A fitted model's guesses for real and hypothetical materials

ML-r2SCAN with HSE06 band edges run on GeSi (F-43m), Al on Ge's site (remark: further charges may be stable) finished: (0/1-) acceptor level above the valence band = 0.0 eV
ML-r2SCAN+rVV10 run on Mg₃Cu₇Bi₇Rh₂ (Pm, #6) finished: predicted bandgap = 0.0 eV
ML-r2SCAN meta-GGA run on Al₂Ga₅AgSn₂ (P3, #143) finished: shear modulus of elasticity = 16 GPa
ML-HSE06 with spin–orbit coupling run on CdₓZn₁₋ₓS (x = 0.1875)/MgS₁₋ₓSeₓ (x = 0.0625) heterostructure (substrate: GaAs(110)) (remark: this method failed a lab check) finished: ΔEv (first layer relative to the second layer) = 0.9 eV
ML-r2SCAN+rVV10 with HSE06 band edges run on cubic MgAu(100) on cubic BaSnO₃(100) (remark: this method failed a lab check) finished: electron barrier height = -0.7 eV
ML-r2SCAN meta-GGA run on melt-quenched amorphous Ga₀.₉₇La₀.₀₃Ox (remark: a learned potential made the glass) finished: static relative permittivity = 12
ML-r2SCAN with HSE06's shift run on melt-quenched amorphous Ag₀.₀₄Sb₀.₆Se₀.₃₆ (remark: a learned potential made the glass; this method failed a lab check) finished: predicted E_Tauc = 0.4 eV
ML-r2SCAN meta-GGA run on Hf₂Si on top of ZnTe(001) finished: interfacial energy γ = 0.8 J m-2
ML-r2SCAN meta-GGA run on SrLa₂Mn₆Sb₆ (Pmmm, #47) finished: shear modulus of elasticity = 29 GPa
ML-r2SCAN with HSE06 band edges run on MoO3 (P-1), interstitial O, in the growth that favours it most (remark: further charges may be stable) finished: formation energy ΔEf with the Fermi level at the center of the bandgap = 2.4 eV
ML-r2SCAN meta-GGA run on La₃Nb₃Al₆MoIr₇ (C2, #5) finished: formation enthalpy = -0.8 eV atom⁻¹
ML-HSE06 hybrid DFT run on C₁₂H₁₂CdCl₂N₂ (C2/c, #15) finished: predicted bandgap = 4.0 eV